Estimated by a model fitted to DFT

| Formula | Space group | System | Theory | Result |
|---|---|---|---|---|
| cubic Y2O3 | Ia-3 | pair made of Ca at the Y position and In at the Y position | ML-estimated HSE06 hybrid DFT | pairing energy (> 0 is attractive) for Ca_Y× + In_Y× -> (Ca_Y-In_Y)× 0.27 eV |
| fluorite CaF2 | - | pair made of Ga at the Ca position and O at the F position | ML-HSE06 hybrid DFT | pairing energy (> 0 is attractive) for Ga_Ca• + O_F× -> (Ga_Ca-O_F)• 0.58 eV |